Estimated by a model fitted to DFT

According to estimated r2SCAN+rVV10, BaSrTi$_{2}$O$_{6}$ (110) [perovskite (100)]/Cu$_{2}$ZnGeSe$_{4}$ (001) has an interface separation energy of 0.9 J/m².
At the estimated r2SCAN+rVV10 level, Tb (10$\bar{1}$0)/YB$_{2}$ (10$\bar{1}$1) shows an interface separation energy of 2.5 J/m².
According to estimated r2SCAN+rVV10, R-3m PdCoO2(0001) on I4/mcm Ta2B(101) has an interface separation energy of 5.4 J/m².
At the estimated r2SCAN+rVV10 level, hexagonal Co (10$\bar{1}$1)/TiAl$_{3}$ (001) shows an interface separation energy of 4.2 J/m².
According to estimated r2SCAN+rVV10, Im-3m Li(100) on P-6m2 LiPd(10-11) has an interface separation energy of 1.5 J/m².
At the estimated r2SCAN+rVV10 level, P-3m1 Ti2O(01-11) on Fd-3m Mg2GeO4(110) (remark: this method failed a lab check: work of separation) shows an interface separation energy of 2.6 J/m².
At the estimated r2SCAN+rVV10 level, InGaSb$_{2}$ (100) [zincblende (110)]/La$_{2}$Hf$_{2}$O$_{7}$ (110) shows an interface separation energy of 0.5 J/m².
At the estimated r2SCAN+rVV10 level, Cr$_{3}$Si (111)/Zr (0001) shows an interface separation energy of 5 J/m².
According to estimated r2SCAN+rVV10, Pm-3m VIr3(110) on Pm-3m TiRe(110) has an interface separation energy of 5.7 J/m².
According to estimated r2SCAN+rVV10, hexagonal NbN (10$\bar{1}$2)/SnO (001) (remark: this method failed a lab check: work of separation) has an interface separation energy of 1.5 J/m².
At the estimated r2SCAN+rVV10 level, Gd$_{2}$BiO$_{2}$ (101)/ScSi (010) shows an interface separation energy of 1.6 J/m².
At the estimated r2SCAN+rVV10 level, Cu$_{3}$Al (001)/ZrN (100) shows an interface separation energy of 2.1 J/m².
At the estimated r2SCAN+rVV10 level, Nb (100)/Pd (111) shows an interface separation energy of 4.8 J/m².
According to estimated r2SCAN+rVV10, Pn-3m SiC2N4(110) on Fm-3m Rb2O(110) has an interface separation energy of 0.9 J/m².
According to estimated r2SCAN+rVV10, TaS$_{3}$ (10$\bar{1}$)/SrY$_{2}$O$_{4}$ (101) (remark: this method failed a lab check: work of separation) has an interface separation energy of 0.6 J/m².
At the estimated r2SCAN+rVV10 level, Fm-3m HoS(100) on P4/nmm WO3(001) (remark: this method failed a lab check: work of separation) shows an interface separation energy of 1.5 J/m².
At the estimated r2SCAN+rVV10 level, trigonal La$_{2}$O$_{3}$ (0001)/Mg$_{3}$Sb$_{2}$ (10$\bar{1}$1) shows an interface separation energy of 0.9 J/m².
At the estimated r2SCAN+rVV10 level, hexagonal La (0001)/Be (0001) shows an interface separation energy of 2.8 J/m².
At the estimated r2SCAN+rVV10 level, NbO (110)/BaZrN$_{2}$ (001) (remark: this method failed a lab check: work of separation) shows an interface separation energy of 1.5 J/m².
At the estimated r2SCAN+rVV10 level, BaPd (010)/MoC (11$\bar{2}$0) shows an interface separation energy of 1.4 J/m².
According to estimated r2SCAN+rVV10, In (110)/NbSi$_{2}$ (10$\bar{1}$0) has an interface separation energy of 2 J/m².
At the estimated r2SCAN+rVV10 level, Ta$_{2}$Ni (110)/Ti$_{8}$Se$_{3}$ (001) shows an interface separation energy of 3.8 J/m².
According to estimated r2SCAN+rVV10, HgCdTe$_{2}$ (112) [zincblende (110)]/LiC (101) has an interface separation energy of 0.3 J/m².
At the estimated r2SCAN+rVV10 level, Nb$_{4}$AlC$_{3}$ (0001)/ScPt$_{3}$ (110) shows an interface separation energy of 5.3 J/m².